Estimates, from a fitted model

Table. ML-estimated band gap [electron volts].
Na2CdSiS4 3.31
Ba$_{2.25}$Sr$_{0.75}$SiO (No. 62) 0.69
Al$_{2}$Ba$_{3}$P$_{4}$ 1.78
EuKO$_{4}$Si 3.36
HoKO$_{2}$ 5.96
K$_{0.8}$Fe$_{1.6}$Cd$_{0.4}$Te$_{1.6}$ 0.76
CuSc$_{0.27}$Ga$_{0.73}$S$_{1.9}$Se$_{0.1}$ 2.26
CsRbSe 3.07